Calculated results with some random noise added

{"compound": "wurtzite ZnO", "system": "Na_Zn-V_Zn complex", "method": "approximate HSE06", "-2/-3 thermodynamic level (from VBM) [eV]": 1.92}
{"compound": "bulk 2H-WS2", "system": "N at a site normally held by S adjacent to the Nb-on-W substitution", "method": "approximate HSE06", "thermodynamic -1/-2 level above the valence band [eV]": 0.83}
{"compound": "silicon", "system": "Sb on Si's site next to Se on Si's site", "method": "approximate HSE06", "transition level for +2/+1 relative to the VBM [eV]": 0.29}
{"compound": "m-ZrO2", "system": "first-neighbour pair formed by a single Hf atom replacing Zr and Ga on the Zr sublattice", "method": "approximate HSE06", "remark": "the host may rearrange around Ga_Zr–Hf_Zr(+1); the host may rearrange around Ga_Zr–Hf_Zr(+2)", "ε(+2/+1) above the valence band maximum [eV]": 0.11}
{"compound": "cubic BAs", "system": "missing boron atom beside silicon at an arsenic site", "method": "approximate HSE06", "location of ε(-1/-2) above the valence band edge [eV]": 1.03}
{"compound": "C", "space_group": "Fd-3m", "system": "Al_C substitution", "method": "approximate HSE06", "E(+1/0) − E_VBM [eV]": 0.8}
{"compound": "α-Al2O3", "space_group": "R-3c", "system": "Ca_Al-V_Al complex", "method": "approximate HSE06", "remark": "Ca_Al–v_Al(0) can rearrange into a lower defect; Ca_Al–v_Al(-1) can rearrange into a lower defect; Ca_Al–v_Al can rearrange into a lower defect", "0/-1 level relative to the VBM [eV]": 1.53}
{"compound": "monoclinic HfO2", "system": "single S atom replacing O paired with a vacancy left by a missing O atom at nearest-neighbour distance", "method": "approximate HSE06", "remark": "a level of S_O–v_O may be missing", "transition level above valence band (+4/+2) [eV]": 1.86}